According to ML-r2SCAN+rVV10 with HSE06 band edges, P63/mmc AuSn(10-11) on P63/mmc InGaO3(0001) (remark: this method failed a lab check) has a ΦBn of -0.10 eV.
At the ML-r2SCAN level, AlCr on amorphous HfO2 (remark: a learned potential made the glass; this method failed a lab check) shows an effective work function of 3.47 eV.
At the ML-r2SCAN level, amorphous Y51Te49 oxide (remark: a learned potential made the glass) shows an ε(0) of 16.9.
According to ML-r2SCAN+rVV10, intermetallic Fe3CoHf (Cm) has a formation energy of -0.15 eV per atom.
According to ML-r2SCAN, a Mo3Co gate electrode on HfO2 (remark: a learned potential made the glass; this method failed a lab check) has an effective work function of 3.92 eV.
At the ML-HSE06 level, Na2Tl4SeO6 (P21/c) shows an ε∞ of 4.90.
At the ML-r2SCAN+rVV10 level, the CuFrTe3Se (210) surface (P212121) shows an ionization energy of 4.38 eV.
According to ML-r2SCAN+rVV10 with HSE06 band edges, the MgTe2 (100)/tetragonal PbTiO3 (100) heterointerface has an Ev(MgTe2) - Ev(PbTiO3) of 1.33 eV.
According to ML-r2SCAN, intermetallic Mg5Al2Ag5Pd12 (Cmmm) has a formation energy of -0.55 eV per atom.
According to ML-r2SCAN+rVV10 with HSE06 band edges, Ag (111) on top of YF3 (010) has a ΦBn of 3.78 eV.
According to ML-r2SCAN, BaSr2PbTe4 (Cmmm) has a static dielectric constant of 24.1.
At the ML model of a dielectric-dependent hybrid + SOC level, BaZr0.75Ti0.25O3/LaScO3 on Sr0.5Pb0.5SnO3(001) (remark: this method failed a lab check) shows an Ec(LaScO3) - Ec(BaZr0.75Ti0.25O3) of 2.00 eV.
According to ML-r2SCAN, TiNi2Ga/AlGaN2 (10-10) has an interfacial energy σ of 1.02 J/m^2.
According to ML-r2SCAN, Au10Rh6BiAl18Lu4La (Pmmm) has a ħω_p of 3.66 eV.
According to ML-r2SCAN, LaIrSn4Ga (P4/mmm) has an estimated band gap of 0.00 eV.
According to ML-r2SCAN+rVV10, the barium tin sulfide BaSnS2 (Pmc21) has a conduction-band effective mass of 0.37 mₑ.
At the ML-HSE06 level, the β-NiB4O7 (001) surface (from the bulk band edges) shows an ionization energy of 9.50 eV.
At the ML-r2SCAN level, a neutral Zn-site vacancy in Zn12Ti6Zr3P3N2 (P-1) (Zn-rich) shows an E_form of 1.04 eV.
At the ML-r2SCAN level, the thulium zinc antimonide TmZnSb (P1) (remark: without LO-TO splitting) shows a highest Γ-point phonon frequency of 182 cm⁻¹.
According to ML-r2SCAN+rVV10 with HSE06 band edges, a Zr dopant on a Sc site in barium scandium selenide Ba2Sc2Se5 (P-1) (remark: further charges may be stable) has a (0/+) level relative to the valence band maximum of 1.74 eV.
At the ML-r2SCAN with hybrid band edges level, the Si0.8Zr0.2O1.45N0.36–GaN interface (remark: a learned potential made the glass; this method failed a lab check) shows an Ec(Si0.8Zr0.2O1.45N0.36) - Ec(GaN) of 2.85 eV.
At the ML-r2SCAN level, SrZn2CrN4 (Pmn21) shows a hole mass of 1.39 mₑ.
According to ML-r2SCAN, non-crystalline Fe64P15Si21 (remark: a learned potential made the glass) has a density (d) of 6.57 g/cm^3.
According to ML-r2SCAN, ordered Si0.25Sn0.75P2N2 (P31m) has a rigidity modulus of 47.5 GPa.
According to ML-r2SCAN, the hafnium palladium arsenide Hf6PdAs2 (P-62m) has a formation energy of -0.74 eV per atom.
At the ML-r2SCAN level, C9H14N2O6 (P21) shows a conduction-band effective mass of 10.2 mₑ.
At the ML-r2SCAN level, the zirconium sulfide Zr3S4 (Pm-3m) shows a compression modulus of 117 GPa.
At the ML-r2SCAN level, the (10-11) facet of platinum telluride PtTe2 (R-3m) shows a surface energy of 0.42 J/m^2.
At the ML-r2SCAN level, ScAs/β-Ga2O3 (010) shows an interfacial energy σ of -0.69 J/m^2.
At the ML-r2SCAN with hybrid band edges level, the Ta0.8In0.2O2.3–4H-SiC interface (remark: a learned potential made the glass; this method failed a lab check) shows an Ec(Ta0.8In0.2O2.3) - Ec(4H-SiC) of 0.19 eV.
According to ML-r2SCAN, Y8O7F (Fm-3m) has a formation energy of -3.01 eV per atom.
At the ML-r2SCAN+rVV10 level, the CrC2SBr2O9 (100) surface (Fdd2) shows an ionization energy of 6.83 eV.